Surrogate-model predictions for possibly hypothetical materials (not calculations):

GaGeTe (0001)/orthorhombic CsPbBr3 (010) interface, coincidence cell 2 by ML-r2SCAN+rVV10 (remark: this method failed a lab check) -> work of separation (WoS) 0.22 J/m2
(001)-oriented BaCa(O2)(OH)2 surface (space group P2/m) by ML-r2SCAN -> surface energy σ 0.24 J/m2